Crystal & Space group & Case & Method & Defect formation energy [eV] \\
\hline
BiSbS3 & R3m & neutral point defect V_S, S-rich & ML-r²SCAN+rVV10 & 1.44 \\
InTi4N3 & P63/mmc & neutral In vacancy, In-rich & ML-r2SCAN & 2.09 \\
MoAs2O6 & Aea2 & neutral point defect V_Mo, Mo-rich & ML-r2SCAN & 10.93 \\
Zr5Pr2N3 & R-3m & neutral point defect V_Pr, Pr-rich & ML-r2SCAN & 2.23 \\
AlCdAsSe & R3m & neutral point defect V_Al, Al-rich & ML-r²SCAN+rVV10 & 4.87 \\
SnSiTe3 & P-31m & neutral point defect V_Te, Te-rich & ML-HSE06+D3 & 1.47 \\
Sc2Se & Pnnm & neutral Sc vacancy, Sc-rich & ML-r2SCAN & 1.26 \\
C15H16INO3 & P21 & neutral point defect V_N, N-rich & ML-r2SCAN & 2.00 \\